# Learned estimates of DFT results (not calculations)

crystal & space group & theory & bare plasma frequency ω$_{pl}$ [eV] \\
\hline
Ag1 Ca6 Rh1 Sr2 & Fm$\bar{3}$m & ML-DFT-r2SCAN & 3.1 \\